Machine-learning estimates, not calculations

ML-predicted DFT-HSE06 gives F on O's site next to Te on O's site in monoclinic HfO2 (P21/c) a pairing energy (positive = bound) for Fermi energy at mid-gap of 0.46 eV.

ML-predicted DFT-HSE06 predicts that a nearest-neighbor Sc_Si–Ag_C pair in 4H-SiC has a pairing energy (positive = bound) for Ag_C^{••} + Sc_Si^{×} ⇌ (Ag_C–Sc_Si)^{••} of 1.72 eV.